| formula | symmetry | system | functional | remark | result |
|---|---|---|---|---|---|
| C3 Mg3 Mo1 | Cmcm | - | ML-r2SCAN meta-GGA | - | shear modulus 66 GPa |
| cubic pyrochlore Ca₂Ta₂O₇ | - | - | ML-HSE06 hybrid DFT | - | electronic permittivity 4.16 |
| Bi2 O1 Se2(0 1 0) slab | Cmc2₁ | from the bulk band edges | ML-HSE06 hybrid DFT | - | ionization energy 5.51 eV |
| a-Ge₀.₆₇Ga₀.₃₃O₁.₈₃₅ | - | - | ML-r2SCAN+rVV10 | a learned potential made the glass | formation energy -1.78 eV/atom |
| YIn₃/GaAs(001) interface | - | - | ML-r2SCAN meta-GGA | - | interface energy 0.11 J/m² |
| Be1 Ge3 Pd2 | I4/mmm | - | ML-r2SCAN meta-GGA | - | plasma frequency 5.28 eV |
| Ba14 Ga1 N4 Ru1 | P4/mmm | - | ML-r2SCAN+rVV10 | - | shear modulus 7.8 GPa |
| Co3 Ga2(011̄5) slab | R3̄m | - | ML-r2SCAN meta-GGA | - | work function 4.70 eV |
| Pm-3m TmMg(100) on Fd-3m C(100) | - | - | ML-r2SCAN+rVV10 with HSE06 band edges | this method failed a lab check; 4f levels left out | electron barrier 4.21 eV |
| Ir2 Sb2 Sn1 Zr1 | P4̄m2 | - | ML-r2SCAN+rVV10 | - | predicted band gap 0.27 eV |
| crystalline W₃Zr on a-HfO₂ | - | - | ML-r2SCAN meta-GGA | a learned potential made the glass; this method failed a lab check | effective work function 3.72 eV |
| In1 S2 Y1 | R3̄m | - | an ML model of an optimally tuned hybrid with spin-orbit coupling | - | predicted band gap 1.86 eV |